Estimates, from a fitted model

# ML-estimated band-gap energy [eV]; ML-estimated melting point [K]; ML-estimated relative permittivity; ML-estimated volume per atom V₀ [Å³]; ML-estimated total thermal conductivity [W/(m K)]
Al0.12Cd0.9Sb0.1Te0.88: 1.4 1146 12 32.6 1.13
H₃TaTe₄: 1.4 611 8 25.6 2.79
BaSn0.3Ge0.7S2: 2.3 1270 15 27.3 0.80
Mg2Zn10SiSe14: 2.7 1484 9 23.2 2.60
TmZnAsO: 1.8 1844 23 16.90 2.82
AgCeTe₃: 0.42 1282 20 29.5 0.66
BiCl: 0.58 581 21 30.7 1.19
Ag0.94Cu0.06BiSe2: 0.47 990 90 25.0 0.484
MgS6Nb2: 1.3 1418 27 20.0 3.90
SrAgF₃: 4.7 1103 10 16.02 1.19
ZnIn2Se3.18Te0.82: 1.7 1279 11 28.1 1.90
Cu₁.₉Ag₀.₁ZnSnSe₄: 1.0 1102 12 23.1 2.79
Li₀.₅Zn₀.₄₇Ge₁.₅₃Ga₀.₅N₃: 3.4 1687 10 11.46 12.1
K₂CuIn₃S₆: 2.0 1081 9 25.6 1.19
BeCl1.92F0.08 [Ibam]: 8.2 605 4.0 22.3 2.64
Al₀.₈₈In₀.₁₂P: 2.4 2005 10 21.1 17.0
Al₀.₁TePb₀.₉: 0.45 1093 270 32.9 1.12
CdHg₂.₈Zn₀.₂C₆S₆N₆Cl₂: 3.5 553 8 21.2 1.13
Tl₃Ag₃Te₂S₂: 0.65 780 32 26.2 0.297
Ba₀.₉₉Ca₀.₀₁Se: 3.5 2087 11 35.6 4.25
In0.37Ga1.63HgSe4 [I-4]: 1.9 1147 13 25.7 1.04
CsSn₀.₂Ge₀.₈Br₃: 2.3 691 17 36.4 0.402
LiScSe₂ [I-42d]: 2.2 1580 19 20.8 2.60
Al0.8Ga0.2AgTe2: 2.0 1080 9 29.6 0.88